# Properties predicted by machine learning for known or invented materials

When Ca6Fe2Mn2O13 in Cmmm, #65 is calculated with ML-r2SCAN+U, the K_0 is 147 GPa.

We ran ML-r²SCAN on PdPt2Se4 in C2/m, #12 and found that its G is 30 GPa.

We ran ML-r2SCAN+rVV10 on K4S8ThY3 in R-3m, #166 (remark: without LO-TO splitting) and found that its highest Γ-point phonon frequency is 283 cm^-1.

We ran ML-HSE on BaGe3O10Sc2(1 0 0) surface in P21/m, #11 (from the bulk band edges) and found that its E_vac − E_VBM is 7.7 eV.

When P4Sb2Zn3 in Pc, #7 (temperature: 300) is calculated with ML-r2SCAN+rVV10, the directionally averaged lattice thermal conductivity κ_l at room temperature for a monoisotopic composition (Peierls–Boltzmann equation, r2SCAN) is 7 W/mK.

When Mn(In) in GaInMg3O6 in R3m, #160 is calculated with ML-r2SCAN with HSE06 band edges (remark: further charges may be stable), the transition level ε(0/−1) measured from the VBM is 3.2 eV.

We ran ML-r2SCAN+rVV10 with HSE06 band edges on the cubic NdMg2(110)/hexagonal ZnO(11-20) contact (remark: this method failed a lab check; 4f levels left out) and found that its barrier height Φ_Bn is -0.1 eV.

When amorphous Sb52Sn37La8W3 oxide is calculated with ML-r2SCAN+rVV10 (remark: a learned potential made the glass), the formation energy relative to the pure elements is -1.8 eV atom⁻¹.